Values estimated by a neural network for real and hypothetical materials (not calculations):

C12H10CuN6O2 [C2/c] by ML-r²SCAN+rVV10 -> ρ 1.81 g cm⁻³
TaZn3Fe3O10 [R3] by ML-r²SCAN+U and HSE06 -> largest effective transverse piezoelectric coefficient of a clamped film 1.19 C/m2